BaMoO4 (barium molybdate(VI)) (I41/a), molybdenum interstitial
functional: ML-HSE06 hybrid DFT
remark: further charges may be stable
ε(+/0) − E_v: 4.23 eV

KCu2SbSe4 (I-42m), silicon dopant on an antimony site
functional: ML-HSE06 hybrid DFT
remark: further charges may be stable
ε(+/0) − E_v: 0.11 eV